| Crystal | Symmetry | System | Theory | Remark | Result |
|---|---|---|---|---|---|
| SiO2/HfO2 (amorphous, oxide dipole layer with Be/Mo = 75/25) | - | - | ML-r2SCAN | a learned potential made the glass; this method failed a lab check; the HfO2 is largely crystalline | threshold shift 0.077 V |
| Ni2Bi9Te4S4O2 | R-3m | (0001) surface | ML-r2SCAN+rVV10 | - | surface energy 0.19 J/m2 |
| Au5Pt | P4/mmm | - | ML-r2SCAN | - | shear modulus 23.0 GPa |
| Sn2O(MoO4) | C2/m | - | ML-r2SCAN | - | electronic permittivity by r2SCAN 4.70 |
| amorphous lanthanum silicon aluminum titanium oxynitride (La0.33Si0.23Al0.23Ti0.21O0.79N0.62) | - | - | ML-r2SCAN with HSE06's shift | a learned potential made the glass; this method failed a lab check | predicted Tauc gap 3.55 eV |
| ScAl3N4(010) [wurtzite (11-20)]/RbSmO2(0001) interface | - | - | ML-r2SCAN+rVV10 | this method failed a lab check | work of separation 0.24 J/m² |
| SrBi2InO6 | R3 | - | ML-r2SCAN | - | predicted band gap 0.06 eV |
| Rh(110) contact to MoSSe monolayer (S side down) | - | - | ML-r2SCAN+rVV10 with HSE06 band edges | this method failed a lab check | electron barrier 0.71 eV |
| a-Zn0.45Ga0.25Si0.16Sn0.14Ox | - | - | ML-r2SCAN | a learned potential made the glass | static dielectric constant 11.2 |
| ZrSiO4(110)/ZnTe(100) heterointerface | - | - | ML-r2SCAN+rVV10 with HSE06 band edges | - | valence offset (film less substrate) -4.73 eV |
| As2Te3(201)/NaScO2(10-14) heterointerface | - | - | ML-r2SCAN+rVV10 with HSE06 band edges | - | valence offset (film less substrate) 1.13 eV |
| Li2CuO3 | C2/m | - | ML-r2SCAN+U | without LO-TO splitting | highest zone-center phonon frequency 660 cm-1 |
| Rb6Be3NbP6 | P-1 | - | ML-r2SCAN+rVV10 | - | formation energy -0.62 eV/atom |
| ZnTe0.5Se0.5/In0.4375Ga0.5625As0.5625P0.4375 heterostructure, strained to InP (110) | - | - | ML-HSE06+SOC | this method failed a lab check | electron barrier from the first layer into the second -0.74 eV |
| CeCuTeS | P21/c | - | ML-r2SCAN | - | predicted band gap 0.37 eV |
| Gd2Sn2O7(110)/Mg2Si(110) heterointerface | - | - | ML-r2SCAN+rVV10 with HSE06 band edges | 4f levels left out | valence offset (film less substrate) -3.42 eV |